Estimates for ideal, clean interfaces

## P63/mmc Zn(0001) on R-3c Cr2O3(01-12)
estimated r2SCAN+rVV10 results
remark: this method failed a lab check: work of separation
work of separation: 1.1 J/m²

## Au (100)/SrPd2 (100)
estimated r2SCAN+rVV10 results
work of separation: 2.59 J/m²

## Nb3B2 (111)/Bi (0001)
estimated r2SCAN+rVV10 results
work of separation: 2.02 J/m²

## Cmcm Pd3Te2(110) on P-3m1 La2O3(0001)
estimated r2SCAN+rVV10 results
remark: this method failed a lab check: work of separation
work of separation: 0.83 J/m²

## Bi (0001)/ZrW2 (111)
estimated r2SCAN+rVV10 results
work of separation: 2.84 J/m²

## Fe (111)/RuAl (100)
estimated r2SCAN+rVV10 results
work of separation: 4.68 J/m²

## I4/mcm W5Si3(100) on P213 RuSi(100)
estimated r2SCAN+rVV10 results
remark: this method failed a lab check: work of separation
work of separation: 3.67 J/m²

## VB (010)/ZnGa2Te4 (100)
estimated r2SCAN+rVV10 results
remark: this method failed a lab check: work of separation
work of separation: 2.29 J/m²

## Pbcn W2C(101) on P63/mmc Zr2N2S(0001)
estimated r2SCAN+rVV10 results
remark: this method failed a lab check: work of separation
work of separation: 3.17 J/m²

## YMg (110)/body-centered cubic W (111)
estimated r2SCAN+rVV10 results
work of separation: 3.21 J/m²

## P42/mnm ZnF2(101) on P63mc InN(10-10)
estimated r2SCAN+rVV10 results
work of separation: 1.13 J/m²

## I41/a SrZnF4(001) on P4/nmm Bi2OS2(001)
estimated r2SCAN+rVV10 results
work of separation: 0.64 J/m²

## Pt2Ge3 (201)/LaH2 (110)
estimated r2SCAN+rVV10 results
work of separation: 1.93 J/m²

## CoSi (100)/hexagonal CdS (11-20)
estimated r2SCAN+rVV10 results
remark: this method failed a lab check: work of separation
work of separation: 1.03 J/m²

## Fm-3m ZrN(100) on I41/a CaWO4(001)
estimated r2SCAN+rVV10 results
remark: this method failed a lab check: work of separation
work of separation: 1.31 J/m²

## Sr3P4 (110)/orthorhombic perovskite BaTiO3 (100)
estimated r2SCAN+rVV10 results
work of separation: 1.32 J/m²

## Na2O (111)/monoclinic BiVO4 (110)
estimated r2SCAN+rVV10 results
work of separation: 1.03 J/m²

## PaAs2 (001)/Pt (100)
estimated r2SCAN+rVV10 results
work of separation: 3.66 J/m²

## RbTmS2 (0001)/hexagonal Si3N4 (0001)
estimated r2SCAN+rVV10 results
work of separation: 0.74 J/m²

## hexagonal MoS2 (0001)/hexagonal GaN (0001)B
estimated r2SCAN+rVV10 results
work of separation: 0.49 J/m²

## Ru (0001)/BaAl2O4 (0001)
estimated r2SCAN+rVV10 results
remark: this method failed a lab check: work of separation
work of separation: 1.31 J/m²

## CuTe (001)/ScAlCO (01-12)
estimated r2SCAN+rVV10 results
remark: this method failed a lab check: work of separation
work of separation: 0.5 J/m²

## FePd (101)/B13C2 (01-15)
estimated r2SCAN+rVV10 results
work of separation: 3.47 J/m²

## Pm-3m TiTc(110) on F-43m AlP(110)
estimated r2SCAN+rVV10 results
remark: this method failed a lab check: work of separation
work of separation: 3 J/m²

## Fm-3m Cu(111) on F-43m CuCl(110)
estimated r2SCAN+rVV10 results
remark: this method failed a lab check: work of separation
work of separation: 1.19 J/m²

## Ti2GaN (0001)/Fe3C (010)
estimated r2SCAN+rVV10 results
work of separation: 4.9 J/m²

## Rh(111) on CaTiO3(100) (orthorhombic perovskite structure)
estimated r2SCAN+rVV10 results
remark: this method failed a lab check: a work of adhesion's change between two substrates
work of separation: 1.16 J/m²

## CuAl2 (110)/Cr2O3 (0001)
estimated r2SCAN+rVV10 results
remark: this method failed a lab check: work of separation
work of separation: 3.12 J/m²

## Fm-3m Pt(100) on Pmc21 InGaN2(100) [wurtzite (11-20)]
estimated r2SCAN+rVV10 results
remark: this method failed a lab check: work of separation
work of separation: 2.87 J/m²

## Pm-3m ScPd3(100) on Cmmm BiTi8O7(010)
estimated r2SCAN+rVV10 results
work of separation: 2.62 J/m²

## LaOF (101)/Cu2S (102)
estimated r2SCAN+rVV10 results
work of separation: 0.79 J/m²

## tetragonal MoO2 (101)/ZnSe (110)
estimated r2SCAN+rVV10 results
remark: this method failed a lab check: work of separation
work of separation: 0.76 J/m²